Calculated results with some random noise added

4H-SiC [P63mc], V_Si vacancy by approximate HSE06 (remark: v_Si can rearrange into a lower defect) -> -2/-3 ionization level above the VBM 2.86 eV
α-quartz SiO2 [P3221], O vacancy beside C substituting for Si by approximate HSE06 (remark: some electrons of C_Si–v_O(-3) may be the host's own; C_Si–v_O(-3) may not be converged) -> position of the -2/-3 level above the VBM 7.86 eV
cubic BAs [F-43m], Si substituting for B immediately neighbouring As on the B sublattice by approximate HSE06 -> ε(0/-1) referenced to the valence band edge 1.72 eV
rhombohedral LaAlO3 [R-3c], nearest-neighbor pair of substitutional Mg on the Al sublattice and Hf replacing an Al atom by approximate HSE06 -> transition level above valence band (+1/0) -0.09 eV